ML-r2SCAN+rVV10 and r2SCAN gives monoclinic N3PSr (P21/c, No. 14) a hole–LO-phonon Fröhlich coupling α_h of 4.

ML-DFT (r2SCAN) predicts that monoclinic Ba3Nb2O8 (C2/c, No. 15) has a hole–LO-phonon Fröhlich coupling α_h of 10.

ML-DFT (r2SCAN) predicts that Ca7H12Cl2 (P-6) has a hole–LO-phonon Fröhlich coupling α_h of 4.

ML-r2SCAN+U+rVV10 and r2SCAN+U gives trigonal CdO2 (P-3m1, No. 164) a hole–LO-phonon Fröhlich coupling α_h of 3.0.

ML-r2SCAN+rVV10 and r2SCAN predicts that BaSrCdSb2 (Pbca) has a hole–LO-phonon Fröhlich coupling α_h of 0.7.

ML-r2SCAN+rVV10 and r2SCAN gives monoclinic MgO4Sn3 (Pm, No. 6) a hole–LO-phonon Fröhlich coupling α_h of 1.2.

ML-DFT (r2SCAN) gives Ca2ZrSnSi2O10 (P-1) a hole–LO-phonon Fröhlich coupling α_h of 8.

ML-DFT (r2SCAN) gives monoclinic AsCaP (C2, No. 5) a hole–LO-phonon Fröhlich coupling α_h of 0.5.

ML-DFT (r2SCAN) predicts that low-temperature AsLi3O4 has a hole–LO-phonon Fröhlich coupling α_h of 5.

ML-DFT (r2SCAN) predicts that triclinic As5Ba2Cu3Na6Zn (P1, No. 1) has a hole–LO-phonon Fröhlich coupling α_h of 1.3.

ML-DFT (r2SCAN) gives orthorhombic CoMo2O8Zn (Pbca, No. 61) a hole–LO-phonon Fröhlich coupling α_h of 5.

ML-r2SCAN+rVV10 and r2SCAN gives monoclinic B5Bi3Ge5O8S12Sc2 (P21, No. 4) a hole–LO-phonon Fröhlich coupling α_h of 2.3.

ML-r2SCAN+rVV10 and r2SCAN predicts that tetragonal Cl6Mo (I-42d, No. 122) has a hole–LO-phonon Fröhlich coupling α_h of 2.3.

ML-DFT (r2SCAN) predicts that orthorhombic NbO7ScY2 (Imma, No. 74) has a hole–LO-phonon Fröhlich coupling α_h of 4.

ML-DFT (r2SCAN) predicts that orthorhombic NbO4Tl3 (Imm2, No. 44) has a hole–LO-phonon Fröhlich coupling α_h of 3.

ML-DFT (r2SCAN) gives (H3O)2C2O2N8 (C2/m) a hole–LO-phonon Fröhlich coupling α_h of 5.

ML-DFT (r2SCAN) gives monoclinic LaO6Y3 (C2, No. 5) a hole–LO-phonon Fröhlich coupling α_h of 5.

ML-DFT (r2SCAN) predicts that orthorhombic GeHg2O4 (Pnma, No. 62) has a hole–LO-phonon Fröhlich coupling α_h of 4.

ML-DFT (r2SCAN) predicts that NaGaGe2O6 (C2/c) has a hole–LO-phonon Fröhlich coupling α_h of 6.

ML-DFT (r2SCAN) predicts that pyrite-type RuSe2 has a hole–LO-phonon Fröhlich coupling α_h of 0.30.

ML-r2SCAN+rVV10 and r2SCAN predicts that BaSrMgP2 (Cmc21) has a hole–LO-phonon Fröhlich coupling α_h of 1.2.

ML-DFT (r2SCAN) predicts that LuTaO4 (P21/c) has a hole–LO-phonon Fröhlich coupling α_h of 4.

ML-DFT (r2SCAN) predicts that orthorhombic AuH4K3 (Pmmn, No. 59) has a hole–LO-phonon Fröhlich coupling α_h of 5.

ML-DFT (r2SCAN) gives rhombohedral BHS (R3m, No. 160) a hole–LO-phonon Fröhlich coupling α_h of 0.29.

ML-DFT (r2SCAN) gives rhombohedral BKO2 (R-3c, No. 167) a hole–LO-phonon Fröhlich coupling α_h of 10.

ML-DFT (r2SCAN) gives orthorhombic BaN2O2Si2 (Cmc21, No. 36) a hole–LO-phonon Fröhlich coupling α_h of 6.

ML-DFT (r2SCAN) predicts that tetragonal FInO3Ra2 (P4/nmm, No. 129) has a hole–LO-phonon Fröhlich coupling α_h of 5.

ML-r2SCAN+rVV10 and r2SCAN gives AgBi3Te5 (P3m1) a hole–LO-phonon Fröhlich coupling α_h of 0.5.

ML-DFT (r2SCAN) gives TiTeAtIO6 (P-1) a hole–LO-phonon Fröhlich coupling α_h of 4.

ML-r2SCAN+rVV10 and r2SCAN predicts that Y4N2Te2Se (C2/m) has a hole–LO-phonon Fröhlich coupling α_h of 1.1.

ML-DFT (r2SCAN) predicts that ZnGa2Ag4Se2O4 (P21/c) has a hole–LO-phonon Fröhlich coupling α_h of 2.1.

ML-DFT (r2SCAN) gives LuHf8In3Co8Sb4 (I-42d) a hole–LO-phonon Fröhlich coupling α_h of 0.4.